| Compound | Space group | Functional | Result |
|---|---|---|---|
| Y2Mg3V5Co2O14 | P63cm | ML-r2SCAN+U and HSE06 | electronic permittivity 4.45 |
| MgFeTiO₄ | P4₁ | ML-r2SCAN+U and HSE06 | electronic permittivity 4.34 |
| RuNbO₅ | P1̄ | ML-r2SCAN | electronic permittivity by r2SCAN 10.2 |
| Ra₂Sr₂V₂As₃P₃O₂₄ | P1̄ | ML-r2SCANh | electronic permittivity 3.01 |
| Ba₃Sc₂O₆ | I4/mmm | ML-HSE06 | electronic permittivity 3.83 |
| TiSnO₄ | I4₁md | ML-HSE06 | electronic permittivity 4.88 |
| CsNdZnTe₃ | Cmcm | ML-HSE06 | electronic permittivity 5.93 |
| Hg₂CdO₂(SO₄) | P1̄ | ML-HSE06 | electronic permittivity 3.43 |
| Rb₇Bi₄Se₆Cl₃O₂₀ | Cm | ML-HSE06 | electronic permittivity 3.32 |
| Rb₂CdSnSe₄ | I4̄2m | ML-HSEsol | electronic permittivity 4.98 |
| barium pyrocarbonate (BaC₂O₅) | Cmce | ML-r2SCAN | electronic permittivity by r2SCAN 2.55 |
| Sr₂(AsO₄)F | P2₁/c | ML-r2SCAN | electronic permittivity 2.73 |
| Ba₂PaWO₆ | Fm3̄m | ML-PBEsol+U | electronic permittivity 5.79 |
| La2Na2TeS3 | Cm | ML-HSE06 | electronic permittivity 5.37 |
| Zn₅Al₂S₈ | I4̄m2 | ML-r2SCAN | electronic permittivity by r2SCAN 5.10 |
| Rb2PtSeS | Imm2 | ML-HSE06 | electronic permittivity 4.88 |
| MgZn3Hg4Te6Se2 | C2 | ML-r2SCAN | electronic permittivity by r2SCAN 9.3 |
| NdBi₂O₄Br | P4/mmm | ML-HSE06 | electronic permittivity 5.18 |
| Cu₈ScGa₇O₁₆ | C2/m | ML-r2SCAN+U and HSE06 | electronic permittivity 4.78 |
| BaYGe₄N₇ | P6₃mc | ML-r2SCAN | electronic permittivity by r2SCAN 5.54 |
| Ag4LiNb5O15 | Pm | ML-r2SCANh | electronic permittivity 5.45 |
| Hf₇BeGeS₇O₁₀ | P1 | ML-HSE06 | electronic permittivity 5.70 |
| Cu₂SiTe₂S | Cmc2₁ | ML-r2SCAN | electronic permittivity 11.8 |
| Ru(N₂)₂(CN)₂ | Fmm2 | ML-HSE06 | electronic permittivity 4.30 |